Surrogate-model predictions

* hexagonal NbN(10-12) grown on LaSeF(10-10): estimated r²SCAN+rVV10 (remark: this method failed a lab check: work of separation) interfacial work of separation 1.59 J m-2
* TmIn$_{3}$(110) grown on HfS$_{3}$(001): estimated r²SCAN+rVV10 (remark: this method failed a lab check: work of separation) interfacial work of separation 1.35 J m-2
* Pd$_{3}$Sn(111) grown on MgPSe$_{3}$(0001): estimated r²SCAN+rVV10 (remark: this method failed a lab check: work of separation) interfacial work of separation 0.63 J m-2
* Au(111) grown on ScPt$_{3}$(111): estimated r²SCAN+rVV10 interfacial work of separation 3.04 J m-2
* RuO$_{2}$(110) grown on Ca$_{2}$AsI(10-14): estimated r²SCAN+rVV10 (remark: this method failed a lab check: work of separation) interfacial work of separation 1.93 J m-2
* Pm-3m KZnF3(110) on P-42m AgIn5Se8(001): estimated r²SCAN+rVV10 interfacial work of separation 0.28 J m-2
* P6/mmm SrAg5(0001) on Pm-3m PrB6(111): estimated r²SCAN+rVV10 interfacial work of separation 1.63 J m-2
* interface between Sr(001) and MgTiO$_{3}$(0001) (ilmenite structure): estimated r²SCAN+rVV10 (remark: this method failed a lab check: a work of adhesion's change between two substrates) interfacial work of separation 1.41 J m-2
* interface between Na(110) and NiSi$_{2}$(111) (fluorite structure): estimated r²SCAN+rVV10 (remark: this method has passed no lab check, and failed one on pairs that react) interfacial work of separation 1.46 J m-2
* V$_{3}$Ge(100) grown on HoTl(100): estimated r²SCAN+rVV10 interfacial work of separation 3.17 J m-2
* PrMg$_{2}$(100) grown on RuAl(110): estimated r²SCAN+rVV10 interfacial work of separation 3.13 J m-2
* δ-NbN(100) grown on PtGe$_{2}$(101): estimated r²SCAN+rVV10 interfacial work of separation 1.99 J m-2
* ZrB$_{2}$(10-11) grown on LuNiSb(110): estimated r²SCAN+rVV10 (remark: this method failed a lab check: work of separation) interfacial work of separation 2.51 J m-2
* AlSb(100) grown on InP(110): estimated r²SCAN+rVV10 interfacial work of separation 1.39 J m-2
* hexagonal MoTe$_{2}$(0001) grown on cubic C(110): estimated r²SCAN+rVV10 interfacial work of separation 0.45 J m-2
* interface between In(101) and NaTaO$_{3}$(010) (orthorhombic perovskite structure): estimated r²SCAN+rVV10 (remark: this method failed a lab check: a work of adhesion's change between two substrates) interfacial work of separation 0.51 J m-2